Nb3RhSe8 in bilayer form; ML-r²SCAN+rVV10 (remark: this method failed a lab check); work of adhesion (Wad) 0.356 J/m2